Machine-learning estimates, not calculations

Pnma BaI2(101) on Cmc21 Gd3GaO6(110) was studied in ML-predicted r²SCAN+rVV10, where its W_sep equals 0.7 J m-2.

ThO₂(110)/La₂O₂Se(01-11) was studied in ML-predicted r²SCAN+rVV10, where its W_sep equals 0.86 J m-2.

Within ML-predicted r²SCAN+rVV10, Hf(0001)/ZrB₂(11-20) is found to have a W_sep of 4.78 J m-2.

FePd(001)/NaCl(100) was studied in ML-predicted r²SCAN+rVV10 (remark: this method failed a lab check: work of separation), where its W_sep equals 0.89 J m-2.

PdSi(011)/K₂HgO₂(110) was studied in ML-predicted r²SCAN+rVV10 (remark: this method failed a lab check: work of separation), where its W_sep equals 2.08 J m-2.

Within ML-predicted r²SCAN+rVV10, TiRe(111)/TaC(100) is found to have a W_sep of 4.09 J m-2.

Within ML-predicted r²SCAN+rVV10, C2221 BaNb2O6(001) on R-3m KLaO2(0001) is found to have a W_sep of 1.05 J m-2.

Ni₃Si(111)/AuSn(10-10) was studied in ML-predicted r²SCAN+rVV10, where its W_sep equals 2.14 J m-2.